# Neural-network predictions

Formula	Space group	Functional	Photon energy at which the direct absorption coefficient reaches 10 μm⁻¹ [eV]
C8H16CaN6S2	C2/c, monoclinic	ML-r2SCAN+rVV10 shifted to the HSE06 gap	5.59
CsNaLiAs	P21/m, monoclinic	ML-r2SCAN+rVV10 shifted to the HSE06 gap	2.31
CsNbV2O8	P21/m, monoclinic	ML-r2SCAN shifted to the HSE06 gap	4.38
C10H18Cl2CoN6	P-1	ML-r2SCAN+rVV10 shifted to the HSE06 gap	6.01
LiMo2O(PO4)2	Pnma, orthorhombic	ML-r2SCAN+U shifted to the HSE06 gap	2.91
AgCrTiS4	P2, monoclinic	ML-r2SCAN shifted to the HSE06 gap	1.63
SbGaSe	P21, monoclinic	ML-r2SCAN shifted to the HSE06 gap	2.38
Sr4Ta2O9	P63/m, hexagonal	ML-r2SCAN shifted to the HSE06 gap	6.46
Ca2CdP2	Cmc21, orthorhombic	ML-r2SCAN+rVV10 shifted to the HSE06 gap	2.82
Ca3Mg3C2O10	P-1	ML-r2SCAN+U shifted to the HSE06 gap	7.53
La3Ta2O2N5	I4/mmm, tetragonal	ML-r2SCAN shifted to the HSE06 gap	2.43
C15H20BrIrO3	P21, monoclinic	ML-r2SCAN+rVV10 shifted to the HSE06 gap	4.07